ML estimates for real and hypothetical materials (not calculations):

With ML-r2SCAN, we obtain for orthorhombic Ir₂ZnZr₂ [Immm] a bulk modulus of 177 GPa.
With ML-r2SCAN+rVV10, we obtain for orthorhombic AsGaPt₆SiTl [C222] a bulk modulus of 151 GPa.
With ML-r2SCAN+D4, we obtain for Hf3Ge4Se3S8 [R32] a bulk modulus of 28.6 GPa.
With ML-r2SCAN, we obtain for monoclinic Au₄Cu₃Mg₂ScZn₅ [Cc] a bulk modulus of 110 GPa.
With ML-r2SCAN, we obtain for orthorhombic C₉Si₁₀ [Pnnm] a bulk modulus of 214 GPa.
With ML-r2SCAN, we obtain for monoclinic IrN₂₄P₇Zn₁₆ [Pm] a bulk modulus of 188 GPa.
With ML-r2SCAN, we obtain for Zr6PdGe2 [P-62m] a bulk modulus of 125 GPa.
With ML-r2SCAN+U, we obtain for triclinic CoMn₂S₈Sb₂ [P1̄] a bulk modulus of 37.1 GPa.